These calculated values have been blurred a little, so none is exact.

Question: For a missing Hf atom (V_Hf) in zircon-type HfSiO4, what is the metastable transition level above valence band (-2/-3) in approximate hybrid DFT (HSE06)? Answer: about 2.29 eV.
Entry for a missing Ga atom (V_Ga) in beta-Ga2O3 (remark: v_Ga can rearrange into a lower defect): approximate hybrid DFT (HSE06) metastable transition level above valence band (0/-1) = 1.64 eV.
Entry for interstitial H in monoclinic HfO2 (P21/c): approximate DFT (r2SCAN) metastable transition level above valence band (0/-1) = 1.4 eV.
System: a pair made of a Hf substitutional on La and an O self-interstitial (Hf_La–O_i) in hexagonal La2O3 (P-3m1); functional: approximate hybrid DFT (HSE06); metastable transition level above valence band (-1/-2): about 4.7 eV.
[approximate DFT (r2SCAN)] The metastable transition level above valence band (+1/0) for a pair made of a Zr substitutional on Y and a missing Y atom (Zr_Y–V_Y) in cubic Y2O3 (Ia-3) (remark: the host may rearrange around Zr_Y–v_Y(+1)) is 1.3 eV.
For a pair made of an In substitutional on Ga and a Ga self-interstitial (In_Ga–Ga_i) in wurtzite GaN (P6_3mc), the metastable transition level above valence band (+3/+2) expected from approximate DFT (r2SCAN) is 1.15 eV.
Applied to a pair made of a C substitutional on O and a missing O atom (C_O–V_O) in ordered Hf0.5Zr0.5O2 (Pc, alloy in an ordered configuration), approximate DFT (r2SCAN) gives the metastable transition level above valence band (+4/+3) as 1.9 eV.
Approximate hybrid DFT (HSE06) predicts the metastable transition level above valence band (-2/-3) for an oxygen–zirconium divacancy (V_O–V_Zr) in zircon-type ZrSiO4 to be about 4.50 eV.
In the case of Mg on Ti's site next to N on O's site in anatase TiO2 (I41/amd), the metastable transition level above valence band (0/-1) from approximate DFT (r2SCAN) is 2.3 eV.
Note on a pair made of a Ge substitutional on Al and a missing N atom (Ge_Al–V_N) in w-AlN: metastable transition level above valence band (-1/-2) with approximate hybrid DFT (HSE06) is about 4.63 eV.
Using approximate hybrid DFT (HSE06), we find that the metastable transition level above valence band (+1/0) for a pair made of an O substitutional on As and an O substitutional on As (O_As–O_As) in zincblende AlAs (F-43m) (remark: the host may rearrange around O_As–O_As(0)) is about 0.67 eV.
At the approximate hybrid DFT (HSE06) level, the metastable transition level above valence band (0/-1) for a pair made of a S substitutional on O and an interstitial K atom (S_O–K_i) in low quartz (SiO2) (remark: the host may rearrange around S_O–K_i(0); the host may rearrange around S_O–K_i(-1)) is about 4.78 eV.
Approximate hybrid DFT (HSE06) predicts the metastable transition level above valence band (+7/+6) for a pair made of a C substitutional on O and a Cl substitutional on O (C_O–Cl_O) in monoclinic ZrO2 (P2_1/c) (remark: the host may rearrange around C_O–Cl_O(+7); C_O–Cl_O(+7) may not be converged; a level of C_O–Cl_O may be missing) to be about 2.7 eV.
In the approximate hybrid DFT (HSE06) description of a pair made of a C substitutional on O and a missing O atom (C_O–V_O) in monoclinic HfO2, the metastable transition level above valence band (+2/+1) is about 1.90 eV.
